Machine-learning estimates, not calculations

* SiC, Fe(C) diffusing via V(C) [-2], 4H: ML-r2SCAN rate-limiting migration barrier 4.13 eV
* ZnSe in F-43m, mobile interstitial Fe carrying total charge 0, zinc-blende: surrogate HSE06 migration barrier 0.54 eV
* silicon, extra O atom between lattice sites next to Mg occupying one Si site: ML-predicted HSE06 binding energy for Mg_Si(0) + O_i(0) → Mg_Si–O_i(0) 1.26 eV
* GaAs in F-43m, 0 state of Co interstitial, zinc-blende: ML-predicted HSE06 rate-limiting migration barrier 0.3 eV